crystal, symmetry, theory, worst-axis ρ_0λ [×10⁻¹⁶ Ω m²]
praseodymium scandium cobalt silicide PrSc3Co11Si7, "I4mm, no. 107", ML-r²SCAN, 48.5
DyMnGe, P-62m, ML-r²SCAN, 70
intermetallic BaLa3Ca3, "R-3, no. 148", ML-r²SCAN, 57
intermetallic RhIrPd, "Pmmn, no. 59", ML-r²SCAN, 7.4
intermetallic Sc3Pt11, "Immm, no. 71", ML-r²SCAN, 21.7
La8Zn9In2Cu12Ag3Au, "P1, no. 1", ML-r²SCAN, 28.0
barium platinum boride BaPt12B6, "Pmmn, no. 59", ML-r²SCAN, 30.9
Sr2CuZn, Amm2, ML-r²SCAN, 27.4
intermetallic Ag3La, "P6_3/mmc, no. 194", ML-r²SCAN, 20.9
YScPd4Hf2, P-6m2, ML-r²SCAN, 19.4
intermetallic CoNi3, "P-6m2, no. 187", ML-r²SCAN, 8.6
intermetallic La2Pd3Ag5, "Ibam, no. 72", ML-r²SCAN, 31.9
GdHfTaAl2Si3, Cmcm, ML-r²SCAN, 41.8
intermetallic Ti2Ta5, "C2/m, no. 12", ML-r²SCAN, 10.0
ZrPd2Ni, Cmcm, ML-r²SCAN, 39.5
Co2CuBiIrSe4, "P4mm, no. 99", ML-r2SCAN+rVV10, 112